Estimated by a model fitted to DFT

ML-estimated r²SCAN+rVV10 predicts that rhombohedral TeO3 (0001)/rhombohedral AlF3 (10-11) has an ideal work of separation (W_sep) of 1.27 J/m².